Formula; Symmetry; Case; Method; Remark; Result
amorphous Fe65B21Hf14; -; -; ML-r²SCAN; a learned potential made the glass; ΔE_form -0.05 eV atom⁻¹
LaScO3–BaTiO3 heterointerface, pseudomorphic on PrScO3(001); -; -; an ML model of a dielectric-dependent hybrid+SOC; this method failed a lab check; valence band lineup (LaScO3 measured from BaTiO3) -0.34 eV
Y8GeBi3Te4; Pmma; -; ML-r2SCAN+rVV10; -; K_0 64 GPa
BiIrS; P213; -; ML-HSE06; -; estimated energy band gap 1.40 eV
Mo3Bi; C2/m; Mo_Bi + Bi_Mo antisite pair, charge: 0; ML-r²SCAN; -; energy required to interchange two atoms on nearby lattice sites 2.68 eV
Ca3GaAs3; Pnma; -; ML-r²SCAN; -; r2SCAN electronic dielectric constant 9.3
Ta(110) [Im-3m]/BaGeO3(001) [P212121] interface; -; -; ML-r2SCAN+rVV10; this method failed a lab check; ideal work of separation 1.23 J/m2
Sc3UFe2O12; P-1; -; ML-r2SCAN+U and PBEsol+U; -; static ε_r 29.6